Estimated by a model fitted to DFT

## ferroelectric orthorhombic HfO2, complex of phosphorus on the hafnium site and titanium at a hafnium site
ML-estimated HSE06 results
energy lowering upon pairing, P_Hf(-3) + Ti_Hf(-2) → P_Hf–Ti_Hf(-5): -0.27 eV

## rock-salt MgO, nearest-neighbor pair of a Nb_Mg substitution and Ga substituting for Mg
ML-estimated HSE06 results
remark: shallow levels aren't counted
transition level above valence band (+4/+3): 2.17 eV